At the ML-r2SCAN level, Mg2TaTl3Co2Se9 (space group P-3m1) shows an electronic permittivity by r2SCAN of 12.2.
According to ML-HSE06, Ba2GeP4 (space group #62) has a predicted band gap of 1.32 eV.
According to ML-r2SCAN+rVV10, a (20-1)-oriented Sr2PaVS6 surface (space group #14) has an ionization potential of 4.98 eV.
According to an ML model of the study of a defect (r2SCAN, against HSE06's band edges), interstitial H in CaAl2Si2As2 (space group R-3m) (remark: further charges may be stable) has a defect's formation energy in mid-gap, under the growth that favours it of 1.21 eV.